Predictions of a model fitted to DFT for possibly hypothetical materials (not first-principles results):

We ran ML-r²SCAN on a neutral oxygen vacancy (V(O)) in Cu3Pb4O12 (Im-3) (O-rich regime) and found that its E_f is 0.43 eV.

We ran ML-r2SCAN+rVV10 with HSE06 band edges on monolayer antimonene on Ni(111) (remark: this method failed a lab check) and found that its n-type SBH is 0.89 eV.

We ran ML-r2SCAN, quasi-harmonic to first order on PtNiGe (Pnma) and found that its r2SCAN-calculated average linear thermal expansivity at T = 300 K is 12.6 ppm/K.

When NaLuMo2O8 (C2/c) is calculated with ML-DD-r2SCANH with spin-orbit coupling, the estimated band-gap energy is 5.43 eV.